1. rhombohedral CsAuTeSe₂ [R3̄m]: ML-r²SCAN+rVV10 SOC-corrected formation energy -0.49 eV atom⁻¹
2. Be2SrSnTe4 [I-42m]: ML-r²SCAN+rVV10 SOC-corrected formation energy -0.67 eV atom⁻¹
3. hexagonal AuMoSe₂ [P6₃/mmc]: ML-r²SCAN SOC-corrected formation energy -0.36 eV atom⁻¹
4. tetragonal YbPd₂Ge₂ [I4/mmm]: ML-r²SCAN SOC-corrected formation energy -0.77 eV atom⁻¹